# Estimates from a network trained on simulations for materials that may not exist (not calculations)

| Compound | Space group | Functional | Result |
|---|---|---|---|
| cubic RhSbF6 | Fm-3m | ML-r²SCAN | ε_inf 3.1 |
| triclinic Al6Mn2CaSi20P8 | P-1 | ML-PBEsol+U | ε_inf 15 |
| rhombohedral Ti9K2Cs4O24 | R-3c | ML-r²SCAN0 | ε_inf 3.1 |
| triclinic In4La6Ca10O25 | P-1 | ML-r²SCAN | ε_inf 4.0 |
| Li6RuH8 | Fm-3m | ML-r²SCAN | ε_inf 3.8 |
| monoclinic Ti6O13H2 | C2/m | ML-r²SCAN | ε_inf 4.5 |
| SrCaGeO4 | P63mc | ML-r²SCAN0 | ε_inf 2.9 |
| monoclinic Nb2CaO6 | P21/c | ML-HSE | ε_inf 4.5 |
| Y2PbO5 | Cmcm | ML-r²SCAN | ε_elec from r2SCAN 4.1 |
| triclinic NbTiBiO6 | P1 | ML-r²SCAN | ε_inf 5.6 |
| tetragonal GaCd2AgS4 | I-42m | ML-r²SCAN | ε_elec from r2SCAN 5.8 |
| SrGe3ReO9 | P-6c2 | ML-r²SCAN | ε_inf 3.5 |